Machine-learning estimates, not calculations

{"formula": "tetragonal SrTiO3", "sg": "I4/mcm", "case": "Ga on Ti's site next to Ge on Ti's site", "xc": "ML-estimated HSE", "pairing energy (Fermi level at the host's own trapped hole's level, positive = bound) [eV]": 0.07}
{"formula": "diamond cubic Si", "sg": "Fd-3m", "case": "interstitial Co next to interstitial vanadium (V, which isn't a vacancy)", "xc": "ML-estimated HSE", "pairing energy ((Coᵢ–vanadiumᵢ)¹⁺ formed from Coᵢ¹⁺ + vanadiumᵢ⁰, positive = bound) [eV]": 0.59}
{"formula": "sinoite (disilicon dinitride oxide)", "case": "yttrium-for-silicon substitution neighboring a carbon-for-nitrogen substitution (Y_Si–C_N)", "xc": "estimated HSE", "remark": "shallow levels aren't counted", "(0/1−) CTL above the VBM [eV]": 1.97}
{"formula": "bixbyite In2O3", "sg": "Ia-3", "case": "Hf on In's site next to Te on O's site", "xc": "ML-predicted HSE", "remark": "shallow levels aren't counted", "(3+/1+) CTL above the VBM [eV]": 1.01}
{"formula": "hexagonal lanthanum(III) oxide", "case": "zinc-for-lanthanum substitution neighboring a hafnium-for-lanthanum substitution (Zn_La–Hf_La)", "xc": "surrogate HSE", "pairing energy ((Hf_La–Zn_La)⁰ formed from Hf_La¹⁺ + Zn_La¹⁻, positive = bound) [eV]": 0.47}
{"formula": "hexagonal boron nitride", "case": "copper interstitial neighboring a lanthanum-for-boron substitution (Cuᵢ–La_B)", "xc": "estimated HSE", "pairing energy (neutral defects, positive = bound) [eV]": 1.63}
{"formula": "sphalerite zinc telluride", "case": "carbon interstitial neighboring a lithium-for-zinc substitution (Cᵢ–Li_Zn)", "xc": "estimated HSE", "remark": "shallow levels aren't counted", "(1+/0) CTL above the VBM [eV]": 0.7}
{"formula": "sphalerite-type cadmium telluride", "case": "niobium-for-cadmium substitution neighboring a fluorine-for-tellurium substitution (Nb_Cd–F_Te)", "xc": "estimated HSE", "remark": "shallow levels aren't counted", "(2+/1+) CTL above the VBM [eV]": 1.02}
{"formula": "alpha-aluminium oxide", "sg": "No. 167", "case": "copper interstitial neighboring a sulfur-for-oxygen substitution (Cuᵢ–S_O)", "xc": "ML-HSE", "pairing energy ((S_O–Cuᵢ)⁵⁺ formed from S_O²⁺ + Cuᵢ³⁺, positive = bound) [eV]": -1.4}
{"formula": "diamond-cubic germanium", "case": "lithium interstitial neighboring phosphorus at a substitutional site (Liᵢ–P_Ge)", "xc": "ML-predicted HSE", "pairing energy (EF = Ev + Eg/2, positive = bound) [eV]": -0.38}
{"formula": "3C-silicon carbide", "sg": "No. 216", "case": "lithium interstitial neighboring a chlorine-for-carbon substitution (Liᵢ–Cl_C)", "xc": "ML-HSE", "pairing energy (neutral defects, positive = bound) [eV]": 0.38}
{"formula": "rhombohedral perovskite lanthanum aluminum oxide", "case": "fluorine-for-oxygen substitution neighboring a cadmium-for-aluminum substitution (F_O–Cd_Al)", "xc": "estimated HSE", "pairing energy (neutral defects, positive = bound) [eV]": 5.13}
{"formula": "B4 zinc(II) oxide", "case": "vanadium interstitial neighboring a gallium-for-oxygen substitution", "xc": "estimated HSE", "remark": "shallow levels aren't counted", "(4+/2+) CTL above the VBM [eV]": 0.5}
{"formula": "romarchite (stannous oxide)", "case": "chlorine interstitial neighboring a missing tin atom (Clᵢ–v_Sn)", "xc": "estimated HSE", "pairing energy ((v_Sn–Clᵢ)¹⁻ formed from v_Sn²⁻ + Clᵢ¹⁺, positive = bound) [eV]": 1.88}
{"formula": "HZO", "sg": "No. 7", "case": "missing hafnium atom neighboring a rhenium-for-zirconium substitution (v_Hf–Re_Zr), alloy in an ordered configuration", "xc": "ML-HSE", "remark": "shallow levels aren't counted", "(2+/1−) CTL above the VBM [eV]": 1.33}
{"formula": "beta-silicon nitride", "sg": "No. 176", "case": "tellurium-for-nitrogen substitution neighboring silicon on the nitrogen site (Te_N–Si_N)", "xc": "ML-predicted HSE", "remark": "shallow levels aren't counted", "(0/2−) CTL above the VBM [eV]": 4.95}
{"formula": "tetragonal zirconium oxide", "sg": "No. 137", "case": "diffusion of interstitial molybdenum, charge state +1", "xc": "ML-predicted HSE", "migration barrier [eV]": 2.34}
{"formula": "wurtzite GaN", "sg": "P63mc", "case": "interstitial Ga next to interstitial Ni", "xc": "ML-predicted HSE", "remark": "shallow levels aren't counted", "(4+/3+) CTL above the VBM [eV]": 0.05}
{"formula": "anatase TiO2", "sg": "I41/amd", "case": "B on Ti's site next to Nb on Ti's site", "xc": "ML-HSE", "pairing energy ((B_Ti–Nb_Ti)¹⁺ formed from B_Ti⁰ + Nb_Ti¹⁺, positive = bound) [eV]": 0.15}
{"formula": "2H-aluminum nitride", "case": "vanadium interstitial neighboring a calcium-for-aluminum substitution", "xc": "ML-predicted HSE", "pairing energy ((Ca_Al–vanadiumᵢ)⁰ formed from Ca_Al¹⁻ + vanadiumᵢ¹⁺, positive = bound) [eV]": 0.96}
{"formula": "zircon-type hafnium orthosilicate", "case": "carbon interstitial neighboring an antimony-for-hafnium substitution (Cᵢ–Sb_Hf)", "xc": "ML-HSE", "pairing energy (p-type limit, EF = Ev, positive = bound) [eV]": -2.04}
{"formula": "beta-gallia", "case": "beryllium-for-gallium substitution neighboring a boron-for-gallium substitution (Be_Ga–B_Ga)", "xc": "estimated HSE", "pairing energy (neutral defects, positive = bound) [eV]": 0.19}
{"formula": "zinc-blende SiGe", "case": "iron interstitial neighboring a fluorine interstitial (Feᵢ–Fᵢ), alloy in an ordered configuration", "xc": "ML-estimated HSE", "pairing energy (neutral defects, positive = bound) [eV]": 1.16}
{"formula": "bulk 2H-tungsten disulphide", "sg": "No. 194", "case": "diffusion of interstitial chlorine, charge state +1", "xc": "surrogate r²SCAN", "migration barrier [eV]": 0.85}
{"formula": "GaAs", "sg": "F-43m", "case": "Cr migration by the interstitial mechanism, zinc-blende, charge +3", "xc": "ML-HSE", "migration barrier [eV]": 1.38}
{"formula": "rutile GeO2", "sg": "P42/mnm", "case": "As on Ge's site next to Sn on Ge's site", "xc": "ML-HSE", "pairing energy ((As_Ge–Sn_Ge)¹⁻ formed from As_Ge¹⁻ + Sn_Ge⁰, positive = bound) [eV]": 0.01}
{"formula": "low quartz (silicon dioxide)", "case": "potassium interstitial neighboring a missing oxygen atom (Kᵢ–v_O)", "xc": "ML-HSE", "remark": "shallow levels aren't counted", "(1+/0) CTL above the VBM [eV]": 6.05}
{"formula": "garnet Y₃Al₅O₁₂", "sg": "No. 230", "case": "diffusion of interstitial tungsten, charge state +3", "xc": "estimated r²SCAN", "migration barrier [eV]": 1.6}
{"formula": "monoclinic hafnium dioxide", "case": "titanium-for-hafnium substitution neighboring a beryllium-for-hafnium substitution (Ti_Hf–Be_Hf)", "xc": "surrogate HSE", "pairing energy ((Be_Hf–Ti_Hf)⁰ formed from Be_Hf⁰ + Ti_Hf⁰, positive = bound) [eV]": 0.44}
{"formula": "rutile SnO2", "sg": "P42/mnm", "case": "Si on Sn's site next to interstitial Cu", "xc": "ML-HSE", "pairing energy ((Si_Sn–Cuᵢ)¹⁺ formed from Si_Sn⁰ + Cuᵢ¹⁺, positive = bound) [eV]": 0.68}
{"formula": "C", "sg": "Fd-3m", "case": "Bi migration by the vacancy mechanism, diamond-cubic, on C's site, paired with a vacancy of C, charge 0", "xc": "surrogate HSE", "migration barrier [eV]": 10.57}
{"formula": "cubic BAs", "case": "substitutional copper on the boron site paired with substitutional molybdenum on the boron site", "xc": "estimated HSE", "pairing energy (neutral defects, positive = bound) [eV]": 1.87}